Estimates, from a fitted model

# ML-estimated average volume per atom [Å³/atom]; ML-estimated formation enthalpy per atom [eV/atom]; ML-estimated melting point [kelvin]; ML-estimated linear thermal expansion coefficient [10⁻⁶/K]
LiH$_{8}$C$_{5}$Se$_{2}$O$_{2}$F$_{3}$ | 11.4, -0.68, 388, 29.3
Nb$_{3}$Hf$_{15}$O$_{14}$ | 13.6, -2.5, 2505, 7.3
FeY$_{2}$C$_{2}$ | 15.8, -0.47, 1858, 9.7
hexagonal In$_{0.99}$Ga$_{0.01}$N (P6$_{3}$mc, No. 186) | 15.3, -0.09, 1655, 3.9
CaH$_{6}$V$_{2}$N$_{4}$O$_{4}$ | 10.2, -1.1, 772, 15.6
As$_{2}$F$_{12}$Mg | 13.5, -2.5, 387, 24.1
Al$_{9}$NaBaO$_{15}$ | 12.0, -3.4, 1884, 7.2
NaH$_{5}$C$_{6}$SN$_{2}$O$_{2}$ | 11.2, -0.31, 522, 26.7